Machine-learning estimates, not calculations

Compound, Method, Remark, Result
film of orthorhombic InPO4(011) on orthorhombic Ta3N5(110), ML-predicted r2SCAN+rVV10, -, separation work 1.4 J/m2
film of cubic YIr2(111) on hexagonal NbSe2(0001), ML-predicted r2SCAN+rVV10, -, separation work 2.4 J/m2
Fm-3m MgO(100) on R-3m Ba2NF(10-14), ML-predicted r2SCAN+rVV10, -, separation work 0.7 J/m2
Pnma PtSi(100) on P4/mmm CuAu(001), ML-predicted r2SCAN+rVV10, -, separation work 3.4 J/m2
Pm-3m SmRh(100) on Pbam Y4C5(100), ML-predicted r2SCAN+rVV10, -, separation work 2.7 J/m2
Ta(110) deposited on Bi2O3(−101), ML-predicted r2SCAN+rVV10, this method failed a lab check: a work of adhesion's change between two substrates, ideal work of separation (W_sep) 2.7 J/m2
film of rutile RuO2(100) on tetragonal MoSi2(001), ML-predicted r2SCAN+rVV10, -, separation work 3 J/m2
film of monoclinic NbSb2(10-1) on tetragonal TaO2(110), ML-predicted r2SCAN+rVV10, -, separation work 0.9 J/m2
film of hexagonal TaB2(10-12) on hexagonal LaGa2(10-12), ML-predicted r2SCAN+rVV10, -, separation work 2.8 J/m2
P3221 SiO2(10-10) on Fm-3m Li2O(111), ML-predicted r2SCAN+rVV10, -, separation work 2.4 J/m2
Ag(001) deposited on Si-terminated Mo5Si3(110), ML-predicted r2SCAN+rVV10, "this method has passed no lab check, and failed one on pairs that react", ideal work of separation (W_sep) 2 J/m2
Au(001) deposited on MoB2(01−12), ML-predicted r2SCAN+rVV10, "this method has passed no lab check, and failed one on pairs that react", ideal work of separation (W_sep) 3 J/m2
film of trigonal SnS2(0001) on hexagonal GaN(0001)B, ML-predicted r2SCAN+rVV10, -, separation work 0.6 J/m2
film of CsCl-type SmRh(110) on bcc Ta(110), ML-predicted r2SCAN+rVV10, -, separation work 3.7 J/m2
film of tetragonal Hf2Ge(112) on orthorhombic InS(010), ML-predicted r2SCAN+rVV10, this method failed a lab check: work of separation, separation work 2.8 J/m2
film of bcc Na(110) on rhombohedral La2GeI2(0001), ML-predicted r2SCAN+rVV10, this method failed a lab check: work of separation, separation work 0.4 J/m2
film of cubic YH2(111) on orthorhombic Cu3Ge(001), ML-predicted r2SCAN+rVV10, -, separation work 1.8 J/m2
I4/mmm NbGa3(112) on Im-3m Fe(110), ML-predicted r2SCAN+rVV10, -, separation work 3.8 J/m2
film of cubic ThN(100) on rock-salt TbAs(100), ML-predicted r2SCAN+rVV10, -, separation work 1.4 J/m2
film of orthorhombic Zr3AlN(001) on tetragonal AgLaOS(001), ML-predicted r2SCAN+rVV10, this method failed a lab check: work of separation, separation work 2.4 J/m2
film of tetragonal Hf3Te2(001) on hexagonal Hf(0001), ML-predicted r2SCAN+rVV10, -, separation work 1.7 J/m2
Fm-3m HgF2(111) on R-3m RbLuSe2(0001), ML-predicted r2SCAN+rVV10, -, separation work 0.8 J/m2
film of hexagonal MoN(11-20) on trigonal PtSe2(0001), ML-predicted r2SCAN+rVV10, -, separation work 1.3 J/m2
Fm-3m Li2Te(110) on P21/m Bi2In4S9(001), ML-predicted r2SCAN+rVV10, -, separation work 0.5 J/m2
film of trigonal TiTe2(0001) on monoclinic HfO2(10-1), ML-predicted r2SCAN+rVV10, this method failed a lab check: work of separation, separation work 0.4 J/m2
film of fcc Co(111) on tetragonal Rb2CaH4(001), ML-predicted r2SCAN+rVV10, this method failed a lab check: work of separation, separation work 0.8 J/m2
film of fcc Al(111) on CsCl-type LiTl(110), ML-predicted r2SCAN+rVV10, -, separation work 1.3 J/m2
P-6m2 MoP(10-10) on P-62m Pd2Si(10-10), ML-predicted r2SCAN+rVV10, -, separation work 2.7 J/m2
Pa-3 PtP2(110) on P63/mmc MoSe2(0001), ML-predicted r2SCAN+rVV10, -, separation work 0.4 J/m2
film of trigonal TiSe2(0001) on orthorhombic IrSi(010), ML-predicted r2SCAN+rVV10, -, separation work 1.3 J/m2
film of perovskite PrScO3(101) on sulvanite-type Cu3VSe4(100), ML-predicted r2SCAN+rVV10, -, separation work 1.2 J/m2
film of tetragonal BaTiO3(110) on cubic HfO2(110), ML-predicted r2SCAN+rVV10, -, separation work 1.2 J/m2